# Properties predicted by machine learning (not simulated directly)

At the ML-HSE level, orthorhombic SrYAgSeS2 (Cmcm, no. 63) shows an estimated VBM–CBM gap of 2.46 eV.
According to ML-HSE, YLuS3 (Pnma) has an estimated VBM–CBM gap of 2.74 eV.
According to ML-G0W0 with spin-orbit coupling, hexagonal TlScZrS5 (P63/m, no. 176) has an estimated VBM–CBM gap of 1.99 eV.
At the ML-HSE level, monoclinic Li4B4C4H (Cm, no. 8) shows an estimated VBM–CBM gap of 0.44 eV.
According to ML-HSE, rhombohedral Y4Si4AgRh4Se5 (R-3m, no. 166) has an estimated VBM–CBM gap of 0.00 eV.
At the ML-HSE level, triclinic Li4Mg3Zn9In4S20 (P1, no. 1) shows an estimated VBM–CBM gap of 3.24 eV.
According to ML-HSE, Y8Mg3Zn3O18 (R3) has an estimated VBM–CBM gap of 4.71 eV.
According to ML-HSE, trigonal AlSnSb (P-3m1, no. 164) has an estimated VBM–CBM gap of 0.06 eV.
At the ML-HSE level, triclinic Na7Zn8CdOF23 (P1, no. 1) shows an estimated VBM–CBM gap of 4.17 eV.
According to ML-HSE06+D3, triclinic MgAg6Ge3Se5S6 (P1, no. 1) has an estimated VBM–CBM gap of 1.46 eV.
At the ML-HSE level, Y4ZrSi3 (I4/mcm) shows an estimated VBM–CBM gap of 0.00 eV.
At the ML-HSE level, trigonal CdCu3NiGe2As5 (P3m1, no. 156) shows an estimated VBM–CBM gap of 0.00 eV.
According to ML-HSE, triclinic Cs12SiGe2S12 (P1, no. 1) has an estimated VBM–CBM gap of 3.35 eV.
At the ML-HSE level, monoclinic MnVS4 (P2/m, no. 10) shows an estimated VBM–CBM gap of 0.00 eV.
At the ML-HSE level, rhombohedral Sr6SmGa(BO3)6 (R-3, no. 148) (remark: 4f levels left out) shows an estimated VBM–CBM gap of 6.55 eV.
At the ML-HSE level, Sr2La2Y2S (I4/mmm) shows an estimated VBM–CBM gap of 0.00 eV.